Formula, Functional, Result
NbPd3/ZnTe(110) Schottky junction, ML-r²SCAN, energy per unit interface area 0.72 J/m^2
tetragonal Sr4As2O(001)/cubic SrTiO3(100) interface, ML-r²SCAN+rVV10 with HSE06 band edges, VBO (Sr4As2O − SrTiO3) 2.98 eV